{"formula": "Ta8CuLi7O24", "sg": "P4mm", "xc": "ML-r2SCAN meta-GGA", "estimated bandgap energy [eV]": 1.07}